These calculated values have been blurred a little, so none is exact.

Approximate HSE puts the association energy for F(C)^{+} + O(i)^{0} -> (F(C)-O(i))^{+} (isolated defects minus complex) for a fluorine-on-carbon substitution next to an interstitial oxygen atom in 4H-SiC (P63mc, No. 186) at about 5.22 eV.
For zirconium-vacancy-assisted migration of zirconium-site titanium in rock-salt ZrN (remark: The lowest form has the vacancy as far from the guest as the definition allows, so they may repel, and be kept together only by the definition), the highest transition-state energy among solute hops at the approximate r²SCAN level of theory is about 2.91 eV.
Using approximate HSE, we find that the association energy for neutral pair from neutral constituents (isolated defects minus complex) for Te on P's site next to Zn on Ga's site in zinc-blende GaP (F-43m) is 2.66 eV.
The approximate PBE0 result for the (0/−) acceptor level above the valence band of a hafnium-on-aluminum substitution next to a nitrogen-on-oxygen substitution in theta-Al2O3 (C2/m, No. 12) is about 6.4 eV.
The approximate HSE prediction for the E_rel of the interface interstitial vs. the main interface site of an interstitial bromine impurity at the film-substrate interface of Si0.5Ge0.5 on Si(001) (1.69×10¹⁴ atoms/cm²) (remark: the alloy is an ordered stand-in) is about 0.0 eV.
The approximate r²SCAN+rVV10 with HSE06 band edges value of the conduction-band offset (Cu2GeS3 minus SiC2N4) for Cu2GeS3 (010) grown on SiC2N4 (110) is -2.35 eV.
System: a substitutional silicon impurity next to an interstitial hydrogen atom in diamond (C) (remark: Si_C–H_i(0) is lower with its parts further apart); functional: approximate HSE; association energy for E_F = E_v + E_g/2 (isolated defects minus complex): about 0.0 eV.
System: monolayer MoS2 on W(110) (remark: the sheet didn't stay whole); functional: approximate r²SCAN+rVV10; unrelaxed work of adhesion: 1.95 J m⁻².
For reference, the approximate r²SCAN minimum energy found with respect to the nearest pair for charge -4 and defect–defect distance 4.21 Å for a magnesium divacancy in rock-salt MgO (remark: v_Mg–v_Mg(-4) may not be converged) is -0.1 eV.
